Machine-learning estimates (not calculations):

## rhombohedral MgZrO3 (magnesium zirconate) (R3c)
ML-DFT-r2SCAN results
band strength A of the most intense IR absorption: 1182 km/mol

## cubic Co3 Ni1 (Pm-3m)
ML-DFT-r2SCAN results
N(EF): 0.7 per eV per atom

## triclinic Al3 Cs1 O11 Pb1 Zn5 (P-1), at 300 K
ML-DFT-r2SCAN results
90% quantile of the κL-weighted phonon frequency distribution: 202 cm-1

## rhombohedral Ca2 K4 O8 S2 U1 W1 (R-3)
ML-DFT-r2SCAN results
effective mass of holes in the a–b plane: 5 m0

## tetragonal Ba1 Ca1 F8 Zn2 (I-4)
ML-DFT-r2SCAN results
in-plane electron effective mass m*ab: 0.6 m0

## tetragonal Bi2 Co9 Mn1 (P4/mmm)
ML-DFT-r2SCAN results
single-crystal elastic constant C11: 165 GPa

## rhombohedral Ba1 La2 O6 Sn1 (R-3)
ML-DFT-r2SCAN results
valence-band Fröhlich constant: 5

## orthorhombic Ge1 In2 Rh3 Y3 (Amm2)
ML-DFT-r2SCAN results
density of states at the Fermi level: 0.61 per eV per atom

## CaAlSiH (P3m1)
ML-DFT-r2SCAN results
vm: 4.8 km/s

## trigonal Cl6 Ni1 Rb1 Sc1 (P312)
ML-r2SCAN+U+rVV10 results
E(VB) − E(VB−1) in the spin channel of the valence-band maximum: 0.00 eV

## hexagonal H1 N2 Si1 Zr4 (P-6m2)
ML-DFT-r2SCAN results
reflectance dip wavelength: 604 nm

## cubic Be3 Ge1 N1 (Pm-3m)
ML-DFT-r2SCAN results
vibrational free energy F_vib at T = 200 K: 70 meV/atom